## a-B₀.₇₁Nb₀.₂₉O₁.₇₉
ML-r2SCAN results
remark: a learned potential made the glass
εs: 8.0

## amorphous strontium aluminum silicon oxynitride (Al/(Sr+Al+Si) = 0.32, Si/(Sr+Al+Si) = 0.31, N/(N+O) = 0.37)
an ML model of a learned potential results
mass density ρm: 3.56 g/cc

## Cmc21 SrBi2Ta2O9(100) on Pm-3m SrTiO3(110)
ML-r2SCAN+rVV10 with HSE06 band edges results
hole barrier from SrBi₂Ta₂O₉ into SrTiO₃: -0.09 eV

## amorphous Ti30Sn11Se59
ML-r2SCAN+rVV10 results
remark: a learned potential made the glass
modulus of elasticity: 41.1 GPa

## AcThB₄C₂ [R3̄m]
ML-r2SCAN results
predicted E_gap: 0.00 eV

## Eu₂VMoO₈ [I4̄]
ML-r2SCAN results
B0: 114 GPa

## amorphous silicon boron oxynitride (B/(Si+B) = 0.45, N/(N+O) = 0.41)
ML-r2SCAN results
remark: a learned potential made the glass
εs: 4.81

## a-Si–C–N (90 at.% Si, 5 at.% C and 5 at.% N, 2.336 g/cc)
ML-r2SCAN results
remark: a learned potential made the glass
εs: 17.2